Estimated by a model fitted to DFT

surrogate r²SCAN+rVV10 gives LaPb$_3$ (100) (Pm$\bar{3}$m) on a Be (10$\bar{1}$0) (P6$_3$/mmc) substrate a work of separation W$_{sep}$ of 2.12 J/m².
surrogate r²SCAN+rVV10 predicts that BaTiF$_6$ (11$\bar{2}$0) (R$\bar{3}$m) on an OsAl$_2$ (001) (I4/mmm) substrate has a work of separation W$_{sep}$ of 1.13 J/m².
surrogate r²SCAN+rVV10 predicts that SrRuO$_3$ (010) (Pnma) on an Au (110) (Fm$\bar{3}$m) substrate has a work of separation W$_{sep}$ of 1.5 J/m².
surrogate r²SCAN+rVV10 gives ZrB$_2$ (11$\bar{2}$0) (P6/mmm) on a Cu (110) (Fm$\bar{3}$m) substrate a work of separation W$_{sep}$ of 3.81 J/m².
surrogate r²SCAN+rVV10 gives HgIn (11$\bar{2}$0) (R$\bar{3}$m) on a RuO$_2$ (110) (P4$_2$/mnm) substrate a work of separation W$_{sep}$ of 1.6 J/m².
surrogate r²SCAN+rVV10 predicts that Ta$_2$GaC (0001) (P6$_3$/mmc) on a ZnGeP$_2$ (101) (I$\bar{4}$2d) substrate (remark: this method failed a lab check: work of separation) has a work of separation W$_{sep}$ of 3.2 J/m².
surrogate r²SCAN+rVV10 predicts that TiRu (110) (Pm$\bar{3}$m) on a MoB$_2$ (01$\bar{1}$2) (R$\bar{3}$m) substrate has a work of separation W$_{sep}$ of 4.07 J/m².
surrogate r²SCAN+rVV10 gives Co$_2$Al$_9$ (011) (P2$_1$/c) on a ZrRu (111) (Pm$\bar{3}$m) substrate a work of separation W$_{sep}$ of 4.81 J/m².
surrogate r²SCAN+rVV10 predicts that NdTe (100) (Fm$\bar{3}$m) on a Mo$_3$B$_2$ (201) (P4/mbm) substrate has a work of separation W$_{sep}$ of 2.07 J/m².
surrogate r²SCAN+rVV10 gives ZrPtGe (101) (Pnma) on a TiAl (001) (P4/mmm) substrate a work of separation W$_{sep}$ of 4.47 J/m².
surrogate r²SCAN+rVV10 predicts that NiMnSb (100) (F$\bar{4}$3m) on a RhSi (100) (P2$_1$3) substrate has a work of separation W$_{sep}$ of 2.91 J/m².
surrogate r²SCAN+rVV10 predicts that PdCoO$_2$ (0001) (R$\bar{3}$m) on a NiB (010) (Cmcm) substrate has a work of separation W$_{sep}$ of 4.23 J/m².
surrogate r²SCAN+rVV10 predicts that Nb(110) on RuSi(110) (caesium chloride structure) (remark: this method has passed no lab check, and failed one on pairs that react) has a work of separation W$_{sep}$ of 4.2 J/m².
surrogate r²SCAN+rVV10 predicts that Li$_2$CN$_2$ (101) (I4/mmm) on a La$_2$SiO$_5$ (10$\bar{1}$) (P2$_1$/c) substrate has a work of separation W$_{sep}$ of 0.93 J/m².
surrogate r²SCAN+rVV10 predicts that KAlF$_4$ (001) (P4/mbm) on a GeAsSe (001) (Pnna) substrate has a work of separation W$_{sep}$ of 0.13 J/m².
surrogate r²SCAN+rVV10 predicts that Co (0001) (P6$_3$/mmc) on an YScO$_3$ (100) (Pnma) substrate (remark: this method failed a lab check: work of separation) has a work of separation W$_{sep}$ of 1.49 J/m².
surrogate r²SCAN+rVV10 predicts that Ti (0001) on top of PdSi (011) (remark: this method has passed no lab check, and failed one on pairs that react) has a work of separation W$_{sep}$ of 3.96 J/m².
surrogate r²SCAN+rVV10 predicts that LaMg$_2$ (111) (Fd$\bar{3}$m) on a La$_2$O$_2$S (0001) (P$\bar{3}$m1) substrate (remark: this method failed a lab check: work of separation) has a work of separation W$_{sep}$ of 0.92 J/m².
surrogate r²SCAN+rVV10 predicts that ScF$_3$ (110) (Pm$\bar{3}$m) on a Na$_2$O (110) (Fm$\bar{3}$m) substrate has a work of separation W$_{sep}$ of 2.42 J/m².
surrogate r²SCAN+rVV10 gives Pnma TiSi(001) on F-43m CdTe(110) (remark: this method failed a lab check: work of separation) a work of separation W$_{sep}$ of 1.2 J/m².
surrogate r²SCAN+rVV10 gives Ba$_2$PbO$_4$ (001) (I4/mmm) on a Ba$_2$ZnAs$_2$ (010) (Ibam) substrate a work of separation W$_{sep}$ of 0.68 J/m².
surrogate r²SCAN+rVV10 gives Bi (0001) on top of ReO$_3$ (110) (remark: this method has passed no lab check, and failed one on pairs that react) a work of separation W$_{sep}$ of 0.4 J/m².
surrogate r²SCAN+rVV10 predicts that YSb (100) (Fm$\bar{3}$m) on a Cu$_2$MgSiS$_4$ (010) (Pmn2$_1$) substrate (remark: this method failed a lab check: work of separation) has a work of separation W$_{sep}$ of 0.49 J/m².
surrogate r²SCAN+rVV10 gives NbPd$_3$ (101) (I4/mmm) on a Co$_2$Si (001) (Pnma) substrate a work of separation W$_{sep}$ of 5.15 J/m².